{"compound": "NiScH4", "space_group": "No. 36", "method": "ML-r²SCAN", "K0 [GPa]": 104}
{"compound": "yttrium oxyorthogermanate (Y2GeO5)", "space_group": "No. 14", "method": "ML-HSE06", "total (electronic + ionic) dielectric constant": 13.3}
{"compound": "CdS (110) (F-43m) on a BaSrTi2O6 (110) (I4mm) [perovskite (100)] substrate", "method": "ML-r2SCAN+rVV10 with HSE06 band edges", "valence band lineup (film measured from the substrate) [eV]": 1.42}
{"compound": "AlGe2N3", "space_group": "No. 29", "method": "ML-r²SCAN", "formation energy per atom [eV per atom]": -0.54}